Estimates for ideal, clean interfaces

According to estimated r²SCAN+rVV10, the CdSnP₂ (110) (I-42d)/KLuS₂ (10-14) (R-3m) interface has an ideal work of separation of 0.6 J/m2. At the estimated r²SCAN+rVV10 level, the V₈N (110) (P4₂/mnm)/NiB (110) (Cmcm) interface shows an ideal work of separation of 6.1 J/m2.